Approximate values: calculated results with some random noise added.

When gold-vacancy-assisted migration of gold-site molybdenum in fcc Au is treated with approximate DFT-r2SCAN, the vacancy formation energy is about 0.34 eV.
The entry for interstitial lanthanum diffusion in orthorhombic YF3 (triply positive) (remark: In r2SCAN a form with the displaced host atom further from the guest, or the host further rearranged, lies up to 0.4 eV below the lowest compact form) records the approximate DFT-r2SCAN upper bound on the migration barrier (in all three dimensions) as about 2.12 eV.
Turning to oxygen-vacancy-assisted migration of oxygen-site sulfur in wurtzite BeO (net charge 0) (remark: At the highest saddle the closed shell isn't the lowest electronic state), the approximate DFT-HSE06 migration barrier (within the (0 0 1) plane) amounts to about 5.3 eV.
Evaluating the partition energy (inside GaAs less inside Ge) for an interstitial oxygen impurity at the film-substrate interface of GaAs on Ge(001) (2D concentration of 1.55×10¹⁴ atoms per cm²) (remark: a nearly equal site gives another shift) with approximate DFT-HSE06 gives about 0.33 eV.
With exchange and correlation described by approximate DFT-HSE06, the metastable transition level below conduction band (+4/+3) for N on O's site next to interstitial H in InGaZnO4 (P2/m, an ordered alloy) is about 2.25 eV.
With the approximate DFT-r2SCAN functional, the segregation energy at the deepest site for B in Ni at 500 K works out to about -1.79 eV.
Here the binding energy (positive if they attract) (between neutral defects) for Ag on Zn's site next to N on O's site in wurtzite ZnO (P63mc) is given by approximate DFT-HSE06 as 0.92 eV.
Entry for interstitial F next to interstitial F in alpha-quartz SiO2 (P3221): approximate DFT-r2SCAN metastable transition level above valence band (-1/-2) = 2.1 eV.
